Calculated results with some random noise added

approximate HSE06 predicts that the nearest-neighbour configuration of Y on the Hf sublattice and one Y atom in place of a host Hf atom in o-HfO2 (Pca21) has a binding energy with the Fermi level at mid-gap of -0.53 eV.